# ML estimates for known or invented materials

1. monoclinic AgTeO3 [#11], O interstitial: ML-r²SCAN with HSE06 band edges (remark: further charges may be stable) (0/−) acceptor level above the valence band 1.29 eV
2. K0.5Ag0.5Ta0.75Nb0.25O3/Ba0.5Ca0.5GeO3 on BaTiO3(001): an ML model of a dielectric-dependent hybrid with spin–orbit coupling (remark: this method failed a lab check) electron barrier from K0.5Ag0.5Ta0.75Nb0.25O3 into Ba0.5Ca0.5GeO3 -1.47 eV
3. Ca5Sb3/SiGe(001) interface: ML-r²SCAN with HSE06 band edges (remark: this method failed a lab check) n-type Schottky barrier 0.43 eV
4. monoclinic TiNi3O5 [#12], absolute temperature 300 K: ML-r²SCAN+U lattice thermal conductivity κ_l in the absence of isotopic disorder 11.4 W/m-K